{"formula": "Bi (0001) bonded to Al-terminated Ti2AlN (0001)", "xc": "ML-r2SCAN+rVV10", "remark": "this method failed a lab check", "ideal work of separation [J/m²]": 0.79}
{"formula": "Mg (0001) bonded to TiO2-terminated BaTiO3 (001)", "xc": "ML-r2SCAN+rVV10", "remark": "this method failed a lab check", "ideal work of separation [J/m²]": 1.51}
{"formula": "Cr (110) bonded to Mo-terminated Mo3Si (110)", "xc": "ML-r2SCAN+rVV10", "remark": "this method failed a lab check", "ideal work of separation [J/m²]": 4.35}
{"formula": "Rh(001) on Ni2B(101) (CuAl2 structure)", "xc": "ML-r2SCAN+rVV10", "remark": "this method failed a lab check", "ideal work of separation [J/m²]": 4.82}
{"formula": "Sb (0001) bonded to MgF2 (100)", "xc": "ML-r2SCAN+rVV10", "remark": "this method failed a lab check", "ideal work of separation [J/m²]": 0.19}
{"formula": "Au(111) on NiGe(111) (MnP structure)", "xc": "ML-r2SCAN+rVV10", "remark": "this method failed a lab check", "ideal work of separation [J/m²]": 2.13}
{"formula": "Bi(0001) on MoB2(10−14) (rhombohedral MoB2 structure)", "xc": "ML-r2SCAN+rVV10", "remark": "this method failed a lab check", "ideal work of separation [J/m²]": 1.16}
{"formula": "Al (111) bonded to YB6 (111)", "xc": "ML-r2SCAN+rVV10", "remark": "this method failed a lab check", "ideal work of separation [J/m²]": 1.49}
{"formula": "Al(111) on LiTaO3(11−20) (lithium niobate structure)", "xc": "ML-r2SCAN+rVV10", "remark": "this method failed a lab check", "ideal work of separation [J/m²]": 1.27}
{"formula": "TiN (001) bonded to Ni2Si (100)", "xc": "ML-r2SCAN+rVV10", "remark": "this method failed a lab check", "ideal work of separation [J/m²]": 2.27}
{"formula": "Al (111) bonded to VC (001)", "xc": "ML-r2SCAN+rVV10", "remark": "this method failed a lab check", "ideal work of separation [J/m²]": 1.85}
{"formula": "Ta (110) bonded to BaF2 (111)", "xc": "ML-r2SCAN+rVV10", "remark": "this method failed a lab check", "ideal work of separation [J/m²]": 0.71}
{"formula": "K(110) on PdCoO2(01−12) (delafossite structure)", "xc": "ML-r2SCAN+rVV10", "remark": "this method failed a lab check", "ideal work of separation [J/m²]": 1.48}
{"formula": "Li (110) bonded to BeAl2O4 (101)", "xc": "ML-r2SCAN+rVV10", "remark": "this method failed a lab check", "ideal work of separation [J/m²]": 1.54}
{"formula": "Zn (0001) bonded to Nb2O5 (110)", "xc": "ML-r2SCAN+rVV10", "remark": "this method failed a lab check", "ideal work of separation [J/m²]": 0.64}
{"formula": "Al (111) bonded to MoB2 (01−12)", "xc": "ML-r2SCAN+rVV10", "remark": "this method failed a lab check", "ideal work of separation [J/m²]": 3.09}
{"formula": "Co (0001) bonded to WB (112)", "xc": "ML-r2SCAN+rVV10", "remark": "this method failed a lab check", "ideal work of separation [J/m²]": 4.37}
{"formula": "Bi (0001) bonded to HfSi2 (101)", "xc": "ML-r2SCAN+rVV10", "remark": "this method failed a lab check", "ideal work of separation [J/m²]": 0.80}
{"formula": "Ir (111) bonded to MoO2 (010)", "xc": "ML-r2SCAN+rVV10", "remark": "this method failed a lab check", "ideal work of separation [J/m²]": 1.54}
{"formula": "CoAl (110) bonded to HfSiO4 (101)", "xc": "ML-r2SCAN+rVV10", "remark": "this method failed a lab check", "ideal work of separation [J/m²]": 1.36}
{"formula": "Pt (111) bonded to MoO2 (−101)", "xc": "ML-r2SCAN+rVV10", "remark": "this method failed a lab check", "ideal work of separation [J/m²]": 1.29}
{"formula": "Sn(100) on PtSi(111) (MnP structure)", "xc": "ML-r2SCAN+rVV10", "remark": "this method failed a lab check", "ideal work of separation [J/m²]": 1.62}
{"formula": "Sn (100) bonded to KBr (110)", "xc": "ML-r2SCAN+rVV10", "remark": "this method failed a lab check", "ideal work of separation [J/m²]": 0.28}
{"formula": "Au (001) bonded to Nb2C (0001)", "xc": "ML-r2SCAN+rVV10", "remark": "this method failed a lab check", "ideal work of separation [J/m²]": 4.20}